## (221) UHf2 surface (space group Fd-3m)
ML-r²SCAN results
electron work function: 3.51 eV

## MoPO3N (space group P1), temperature: 300
ML-r²SCAN results
isotopically pure average lattice thermal conductivity at 300 K (r2SCAN, BTE): 12.0 W/(m K)

## Cs3La2CeSe6 (space group C2/m)
ML-r²SCAN results
low-frequency dielectric constant: 12.1

## (201) Zn3W2O9 surface (space group C2/m)
ML-RPBE results
RPBE-calculated oxygen adsorption energy ΔE_O*: 3.38 eV

## a-Te34Sb30Se20Bi16
ML-r²SCAN with HSE06's shift results
remark: a learned potential made the glass; this method failed a lab check
predicted Tauc-plot optical bandgap: 0.83 eV

## Im-3m Nb(100) on Fm-3m NaF(100)
ML-r²SCAN+rVV10 with HSE06 band edges results
remark: this method failed a lab check
n-type Schottky barrier height: 1.65 eV

## NiPd9Zn2 (space group P4/mmm)
ML-r²SCAN results
plasma frequency: 4.48 eV

## film of CdBr2(0001) (P6_3mc) [4H polytype] on BaSnO3(110) (Pm-3m)
ML-r²SCAN+rVV10 results
remark: this method failed a lab check
interface separation energy: 0.28 J m-2